# Estimates from a network trained on simulations for possibly hypothetical materials (not calculations)

According to ML-r²SCAN with hybrid band edges, amorphous Nd1O1.09N0.27 on GaAs (remark: a learned potential made the glass; this method failed a lab check; 4f levels left out) has an electron barrier of 1.14 eV. According to ML-r²SCAN with hybrid band edges, Ga$_{0.8}$Y$_{0.2}$O$_{1.5}$ in contact with GaN (remark: a learned potential made the glass; this method failed a lab check) has an electron barrier of 0.61 eV. At the ML-r²SCAN with hybrid band edges level, Ga$_{0.5}$Ti$_{0.5}$O$_{1.07}$N$_{0.46}$ in contact with monolayer MoS$_{2}$ (remark: a learned potential made the glass; this method failed a lab check) shows an electron barrier of 0.81 eV. At the ML-r²SCAN with hybrid band edges level, Hf$_{2}$Ta$_{2}$O$_{9}$ in contact with Ga$_{2}$AsSb (remark: a learned potential made the glass; this method failed a lab check) shows an electron barrier of 1.97 eV. According to ML-r²SCAN with hybrid band edges, Sn$_{0.7}$Sr$_{0.3}$O$_{1.7}$ in contact with 4H-SiC (remark: a learned potential made the glass; this method failed a lab check) has an electron barrier of -1.57 eV. At the ML-r²SCAN with hybrid band edges level, Zr$_{0.9}$B$_{0.1}$O$_{1.42}$N$_{0.35}$ in contact with Si (remark: a learned potential made the glass; this method failed a lab check) shows an electron barrier of 0.83 eV. According to ML-r²SCAN with hybrid band edges, Ta$_{0.7}$Tb$_{0.3}$O$_{2.2}$ in contact with monolayer MoS$_{2}$ (remark: a learned potential made the glass; this method failed a lab check; 4f levels left out) has an electron barrier of 1.71 eV. At the ML-r²SCAN with hybrid band edges level, Nb$_{0.8}$Y$_{0.2}$O$_{2.3}$ in contact with GaN (remark: a learned potential made the glass; this method failed a lab check) shows an electron barrier of 0.94 eV. At the ML-r²SCAN with hybrid band edges level, Hf$_{0.6}$La$_{0.4}$O$_{1.8}$ in contact with GaN (remark: a learned potential made the glass; this method failed a lab check) shows an electron barrier of 1.85 eV. According to ML-r²SCAN with hybrid band edges, amorphous In0.9La0.1O1.5 on 4H-SiC (remark: a learned potential made the glass; this method failed a lab check) has an electron barrier of -1.85 eV. At the ML-r²SCAN with hybrid band edges level, amorphous Lu0.6P0.4O1.9 on GaN (remark: a learned potential made the glass; this method failed a lab check) shows an electron barrier of 3.14 eV. According to ML-r²SCAN with hybrid band edges, Zn$_{0.6}$Hf$_{0.4}$O$_{1.02}$N$_{0.25}$ in contact with 4H-SiC (remark: a learned potential made the glass; this method failed a lab check) has an electron barrier of -0.67 eV. According to ML-r²SCAN with hybrid band edges, Er$_{2}$Ge$_{2}$O$_{5}$ in contact with monolayer MoS$_{2}$ (remark: a learned potential made the glass; this method failed a lab check; 4f levels left out) has an electron barrier of 2.18 eV. According to ML-r²SCAN with hybrid band edges, Sm$_{0.7}$Hf$_{0.3}$O$_{1.65}$ in contact with 4H-SiC (remark: a learned potential made the glass; this method failed a lab check; 4f levels left out) has an electron barrier of 0.09 eV. According to ML-r²SCAN with hybrid band edges, Ca$_{0.6}$B$_{0.4}$O$_{1.4}$ in contact with 4H-SiC (remark: a learned potential made the glass; this method failed a lab check) has an electron barrier of 0.73 eV. At the ML-r²SCAN with hybrid band edges level, amorphous Ti0.8Ga0.2O1.9 on monolayer MoTe2 (remark: a learned potential made the glass; this method failed a lab check) shows an electron barrier of 0.03 eV. At the ML-r²SCAN with hybrid band edges level, Ge$_{0.8}$Nb$_{0.2}$O$_{2.1}$ in contact with GaN (remark: a learned potential made the glass; this method failed a lab check) shows an electron barrier of 1.22 eV. According to ML-r²SCAN with hybrid band edges, In$_{0.7}$Hf$_{0.3}$O$_{1.65}$ in contact with GaP (remark: a learned potential made the glass; this method failed a lab check) has an electron barrier of -0.95 eV. At the ML-r²SCAN with hybrid band edges level, amorphous Si0.7Ba0.3O1.03N0.44 on GaAs (remark: a learned potential made the glass; this method failed a lab check) shows an electron barrier of 2.43 eV. At the ML-r²SCAN with hybrid band edges level, amorphous La0.7Sc0.3O1.29N0.14 on SiGe3 (remark: a learned potential made the glass; this method failed a lab check) shows an electron barrier of 2.05 eV. At the ML-r²SCAN with hybrid band edges level, amorphous Ta0.6La0.4O2.1 on Ga2AsSb (remark: a learned potential made the glass; this method failed a lab check) shows an electron barrier of 2.16 eV. At the ML-r²SCAN with hybrid band edges level, Sn$_{0.8}$Si$_{0.2}$O$_{2}$ in contact with InSb (remark: a learned potential made the glass; this method failed a lab check) shows an electron barrier of 0.50 eV. At the ML-r²SCAN with hybrid band edges level, CaO in contact with monolayer MoS$_{2}$ (remark: a learned potential made the glass; this method failed a lab check) shows an electron barrier of 2.94 eV. At the ML-r²SCAN with hybrid band edges level, Hf$_{0.6}$Ga$_{0.4}$O$_{1.1}$N$_{0.47}$ in contact with Ge (remark: a learned potential made the glass; this method failed a lab check) shows an electron barrier of 1.75 eV.